Machine-learning estimates for possibly hypothetical materials:

[ML-DFT-r2SCAN] WHoO4F (P21/c): ΘD from the first moment of the phonon DOS = 686 K
[ML-r²SCAN+rVV10] SnZnSiO5 (Cmme): ΘD from the first moment of the phonon DOS = 830 K
[ML-DFT-r2SCAN] Na2KBO3 (Pmmn): ΘD from the first moment of the phonon DOS = 755 K
[ML-r²SCAN+U] Ti3Y4SiO12 (P1): ΘD from the first moment of the phonon DOS = 695 K
[ML-DFT-r2SCAN] VO5Sb (Cc): ΘD from the first moment of the phonon DOS = 787 K
[ML-r²SCAN+U] AuMnAsO6 (C2/c): ΘD from the first moment of the phonon DOS = 776 K
[ML-DFT-r2SCAN] TiGe (P213): ΘD from the first moment of the phonon DOS = 370 K
[ML-DFT-r2SCAN] AgTmOTe (P4/nmm): ΘD from the first moment of the phonon DOS = 342 K
[ML-r²SCAN+rVV10] Zn2SrP2 (P-3m1): ΘD from the first moment of the phonon DOS = 352 K
[ML-r²SCAN+rVV10] SrP2S6 (C2): ΘD from the first moment of the phonon DOS = 496 K
[ML-DFT-r2SCAN] Fe3Sb (P6322): ΘD from the first moment of the phonon DOS = 316 K
[ML-r²SCAN+rVV10] Y2O2S (Ibam): ΘD from the first moment of the phonon DOS = 549 K
[ML-DFT-r2SCAN] AlNb (P213): ΘD from the first moment of the phonon DOS = 435 K
[ML-DFT-r2SCAN] K2Rb2TeO5 (P42/mnm): ΘD from the first moment of the phonon DOS = 496 K
[ML-r²SCAN+U] Co3Sb2O6 (P21212): ΘD from the first moment of the phonon DOS = 591 K
[ML-r²SCAN+U] Mn8ErSb3O20 (Cmm2): ΘD from the first moment of the phonon DOS = 706 K
[ML-DFT-r2SCAN] Nb3Ag2O9 (P1): ΘD from the first moment of the phonon DOS = 625 K
[ML-DFT-r2SCAN] Ti5Na2B12 (R-3m): ΘD from the first moment of the phonon DOS = 951 K
[ML-r²SCAN+rVV10] CuN2H6I (C2/c): ΘD from the first moment of the phonon DOS = 2132 K
[ML-DFT-r2SCAN] Ni3MgO4 (Cm): ΘD from the first moment of the phonon DOS = 690 K
[ML-DFT-r2SCAN] Lu4Ta12O35Se (Cm): ΘD from the first moment of the phonon DOS = 696 K
[ML-DFT-r2SCAN] Ca6Ga5 (C2/m): ΘD from the first moment of the phonon DOS = 249 K
[ML-DFT-r2SCAN] ErAg2AuCS6 (R3m): ΘD from the first moment of the phonon DOS = 453 K
[ML-DFT-r2SCAN] CaMg6Hf(BO3)6 (R-3): ΘD from the first moment of the phonon DOS = 1015 K